1. SrHf0.5Sn0.5O3/SrHfO3 on KSbO3(001): an ML model of a dielectric-dependent hybrid with spin–orbit coupling (remark: this method failed a lab check) hole barrier from the first layer into the second -0.2 eV
2. β-AlxIn1−xGaO3 (x = 0.75)/β-(AlxGa1−x)2O3 (x = 0.375) interface, (001) orientation, at the in-plane lattice constant of β-Al0.5In0.25Ga1.25O3: an ML model of a dielectric-dependent hybrid with spin–orbit coupling (remark: this method failed a lab check) hole barrier from the first layer into the second 0.0 eV
3. YInO3/PbZr0.25Ti0.75O3 on PrScO3(001): an ML model of a dielectric-dependent hybrid with spin–orbit coupling (remark: this method failed a lab check) hole barrier from the first layer into the second -0.8 eV
4. β-AlGaO3/β-Al0.75In0.5Ga0.75O3 interface, (001) orientation, at the in-plane lattice constant of β-Al0.75In0.25GaO3: an ML model of a dielectric-dependent hybrid with spin–orbit coupling (remark: this method failed a lab check) hole barrier from the first layer into the second -0.2 eV
5. SrSnO3/LaScO3 interface, (001) orientation, at the in-plane lattice constant of SrSnO3: an ML model of a dielectric-dependent hybrid with spin–orbit coupling (remark: this method failed a lab check) hole barrier from the first layer into the second -0.6 eV
6. β-Al0.5In0.5GaO3/β-Al0.75Ga1.25O3 on β-Al0.5Ga1.5O3(001): an ML model of a dielectric-dependent hybrid with spin–orbit coupling (remark: this method failed a lab check) hole barrier from the first layer into the second 0.3 eV
7. KxAg1−xNbO3 (x = 0.5)/NaNbO3 interface, (001) orientation, at the in-plane lattice constant of LaAlO3: an ML model of a dielectric-dependent hybrid with spin–orbit coupling (remark: this method failed a lab check) hole barrier from the first layer into the second 0.9 eV
8. β-(AlxGa1−x)2O3 (x = 0.75)/β-(AlxGa1−x)2O3 (x = 0.375) interface, (−201) orientation, at the in-plane lattice constant of β-Al0.25Ga1.75O3: an ML model of a dielectric-dependent hybrid with spin–orbit coupling (remark: this method failed a lab check) hole barrier from the first layer into the second -0.2 eV
9. PbTiO3/LaInxY1−xO3 (x = 0.25) interface, (001) orientation, at the in-plane lattice constant of CaHfO3: an ML model of a dielectric-dependent hybrid with spin–orbit coupling (remark: this method failed a lab check) hole barrier from the first layer into the second 1.1 eV
10. SrZrO3/PbHf0.5Ti0.5O3 on SrTiO3(001): an ML model of a dielectric-dependent hybrid with spin–orbit coupling (remark: this method failed a lab check) hole barrier from the first layer into the second -1.4 eV
11. BaSnO3/BaxPb1−xSnO3 (x = 0.5) interface, (001) orientation, at the in-plane lattice constant of SrTiO3: an ML model of a dielectric-dependent hybrid with spin–orbit coupling (remark: this method failed a lab check) hole barrier from the first layer into the second -0.8 eV
12. BaZrxSn1−xO3 (x = 0.5)/SrSnO3 interface, (001) orientation, at the in-plane lattice constant of BaHf0.25Ti0.75O3: an ML model of a dielectric-dependent hybrid with spin–orbit coupling (remark: this method failed a lab check) hole barrier from the first layer into the second 0.1 eV
13. β-Al1.5Ga0.5O3/β-Al0.5In0.25Ga1.25O3 on β-Al0.5Ga1.5O3(−201): an ML model of a dielectric-dependent hybrid with spin–orbit coupling (remark: this method failed a lab check) hole barrier from the first layer into the second -0.6 eV
14. BaSnO3/LaScxLu1−xO3 (x = 0.75) interface, (001) orientation, at the in-plane lattice constant of PbHf0.25Sn0.75O3: an ML model of a dielectric-dependent hybrid with spin–orbit coupling (remark: this method failed a lab check) hole barrier from the first layer into the second -0.8 eV
15. SrxCa1−xTiO3 (x = 0.5)/CaTiO3 interface, (001) orientation, at the in-plane lattice constant of K0.5Ag0.5SbO3: an ML model of a dielectric-dependent hybrid with spin–orbit coupling (remark: this method failed a lab check) hole barrier from the first layer into the second 0.1 eV
16. β-Al0.25In0.25Ga1.5O3/β-Al1.5In0.25Ga0.25O3 interface, (010) orientation, at the in-plane lattice constant of β-AlIn0.25Ga0.75O3: an ML model of a dielectric-dependent hybrid with spin–orbit coupling (remark: this method failed a lab check) hole barrier from the first layer into the second 0.2 eV
17. Ca0.5Pb0.5Zr0.75Ti0.25O3/BaxPb1−xSnO3 (x = 0.5) interface, (001) orientation, at the in-plane lattice constant of KTaO3: an ML model of a dielectric-dependent hybrid with spin–orbit coupling (remark: this method failed a lab check) hole barrier from the first layer into the second 1.0 eV
18. BaHfxTi1−xO3 (x = 0.25)/LaxY1−xScO3 (x = 0.5) interface, (001) orientation, at the in-plane lattice constant of SrHfO3: an ML model of a dielectric-dependent hybrid with spin–orbit coupling (remark: this method failed a lab check) hole barrier from the first layer into the second 0.2 eV
19. NaTaO3/LaScO3 on NdScO3(001): an ML model of a dielectric-dependent hybrid with spin–orbit coupling (remark: this method failed a lab check) hole barrier from the first layer into the second 0.0 eV
20. BaSnO3/SrTiO3 on KNbO3(001): an ML model of a dielectric-dependent hybrid with spin–orbit coupling (remark: this method failed a lab check) hole barrier from the first layer into the second -0.9 eV
21. BaxPb1−xHfO3 (x = 0.5)/BaZrO3 interface, (001) orientation, at the in-plane lattice constant of Sr0.5Pb0.5Hf0.75Sn0.25O3: an ML model of a dielectric-dependent hybrid with spin–orbit coupling (remark: this method failed a lab check) hole barrier from the first layer into the second 0.8 eV
22. β-AlxIn1−xGaO3 (x = 0.5)/β-(AlxGa1−x)2O3 (x = 0.75) interface, (001) orientation, at the in-plane lattice constant of β-Al1.5In0.25Ga0.25O3: an ML model of a dielectric-dependent hybrid with spin–orbit coupling (remark: this method failed a lab check) hole barrier from the first layer into the second 0.6 eV
23. β-Al1.25In0.25Ga0.5O3/β-(InxGa1−x)2O3 (x = 0.125) interface, (−201) orientation, at the in-plane lattice constant of β-Al1.5Ga0.5O3: an ML model of a dielectric-dependent hybrid with spin–orbit coupling (remark: this method failed a lab check) hole barrier from the first layer into the second -0.3 eV
24. Sr0.5Pb0.5Zr0.75Ti0.25O3/PbZrO3 interface, (001) orientation, at the in-plane lattice constant of BiIn0.5Y0.5O3: an ML model of a dielectric-dependent hybrid with spin–orbit coupling (remark: this method failed a lab check) hole barrier from the first layer into the second 0.0 eV
25. β-(AlxGa1−x)2O3 (x = 0.625)/β-(AlxIn1−x)2O3 (x = 0.75) interface, (−201) orientation, at the in-plane lattice constant of β-Al0.5In0.25Ga1.25O3: an ML model of a dielectric-dependent hybrid with spin–orbit coupling (remark: this method failed a lab check) hole barrier from the first layer into the second -0.2 eV
26. BaxCa1−xSnO3 (x = 0.5)/BiScO3 interface, (001) orientation, at the in-plane lattice constant of Sr0.5Ca0.5SnS3: an ML model of a dielectric-dependent hybrid with spin–orbit coupling (remark: this method failed a lab check) hole barrier from the first layer into the second -1.7 eV
27. β-(AlxIn1−x)2O3 (x = 0.75)/β-(AlxGa1−x)2O3 (x = 0.25) interface, (−201) orientation, at the in-plane lattice constant of β-Ga2O3: an ML model of a dielectric-dependent hybrid with spin–orbit coupling (remark: this method failed a lab check) hole barrier from the first layer into the second 0.0 eV
28. β-(AlxGa1−x)2O3 (x = 0.125)/β-Al0.75In0.5Ga0.75O3 interface, (−201) orientation, at the in-plane lattice constant of β-Al0.75Ga1.25O3: an ML model of a dielectric-dependent hybrid with spin–orbit coupling (remark: this method failed a lab check) hole barrier from the first layer into the second -0.4 eV
29. SrSnO3/SrTiO3 interface, (001) orientation, at the in-plane lattice constant of BaTiO3: an ML model of a dielectric-dependent hybrid with spin–orbit coupling (remark: this method failed a lab check) hole barrier from the first layer into the second -1.0 eV
30. β-(AlxGa1−x)2O3 (x = 0.125)/β-AlxIn1−xGaO3 (x = 0.5) interface, (010) orientation, at the in-plane lattice constant of β-Al0.5Ga1.5O3: an ML model of a dielectric-dependent hybrid with spin–orbit coupling (remark: this method failed a lab check) hole barrier from the first layer into the second -0.2 eV
31. La0.5Bi0.5Al0.75Sc0.25O3/LaAlxIn1−xO3 (x = 0.75) interface, (001) orientation, at the in-plane lattice constant of LaAl0.75In0.25O3: an ML model of a dielectric-dependent hybrid with spin–orbit coupling (remark: this method failed a lab check) hole barrier from the first layer into the second 0.4 eV
32. β-Al0.5Ga1.5O3/β-Al1.25In0.5Ga0.25O3 on β-Al0.5In0.5GaO3(010): an ML model of a dielectric-dependent hybrid with spin–orbit coupling (remark: this method failed a lab check) hole barrier from the first layer into the second 0.3 eV